{"formula": "orthorhombic BaLaAgSSe2", "sg": "Pnma", "xc": "ML-r2SCAN+rVV10", "electron band mass [m_e]": 0.8}
{"formula": "monoclinic C11H11Cl3O4", "sg": "C2", "xc": "ML-r2SCAN+rVV10", "electron band mass [m_e]": 7}
{"formula": "tetragonal K2CaF4", "sg": "I4/mmm", "xc": "ML-r2SCAN", "electron band mass [m_e]": 0.6}
{"formula": "InZrSbO6", "sg": "P21", "xc": "ML-r2SCAN+rVV10", "electron band mass [m_e]": 0.4}